# ML estimates for known or invented materials

crystal & space group & functional & average phonon wavenumber [cm^-1] \\
\hline
tetragonal MnF4 & I41md & ML-r2SCAN+U & 347 \\
hexagonal SrRhAs & P-62m & ML-r2SCAN & 133 \\
cubic MnAu3 & Pm-3m & ML-r2SCAN & 101 \\
monoclinic CaFeTi(TaO4)3 & P21/c & ML-r2SCAN+U & 369 \\